Approximate values from a learned model for real and hypothetical materials.

Mg₄PdLa (#63), Mg–Pd exchange defect, charge: 0
functional: ML-r2SCAN
energy cost of swapping two nearby atoms: 0.76 eV

InTeO₃Cl (#14), In–Te exchange defect, charge: 0
functional: ML-r²SCAN+rVV10
energy cost of swapping two nearby atoms: 2.38 eV